Machine-learning estimates, not calculations

SiC (F-43m), N migration by the vacancy mechanism, 3C, on C's site, paired with a vacancy of C, charge +3 / estimated HSE06 / energy barrier for diffusion (excluding formation) 4.66 eV
TiO2 (P42/mnm), mobile interstitial Ta in charge state +5, rutile / ML-r2SCAN / diffusion barrier 1.41 eV